Surrogate-model predictions

compound; space group; case; functional; remark; charge-state transition level (5+/7+) referenced to the VBM [eV]
monoclinic HfO2; No. 14; F(O)-Si(O) pair; ML-hybrid DFT (HSE06); shallow levels aren't counted; 1.79